ML estimates for known or invented materials (not calculations)

We ran ML-r2SCAN+rVV10 on Te<sub>22</sub>H<sub>24</sub>Br<sub>6</sub>O<sub>12</sub>Zn<sub>2</sub> (P-1) and found that its elastic tensor component C<sub>66</sub> is 9.0 GPa.